# ML estimates for known or invented materials

With an ML model of the study of adsorption in HSE06+D4 (starting from r2SCAN's structures), we obtain for the (110) surface of Fr2InCl5 (P4/mmm) an adsorption energy of oxygen from HSE06 with the D4 dispersion correction of 3.11 eV.
With ML-r2SCAN+rVV10, we obtain for the Ir(111)–MgF₂(110) (rutile structure) interface (remark: this method failed a lab check) an ideal work of separation (W_sep) of 0.57 J/m^2.